Rough figures, taken from calculations and perturbed at random

Within approximate HSE, La_Hf–N_O in ferroelectric orthorhombic HfO₂ is found to have a pairing energy (energy released on pairing) for La_Hf⁻ + N_O⁺ ⇌ (La_Hf-N_O)⁰ of 0.83 eV.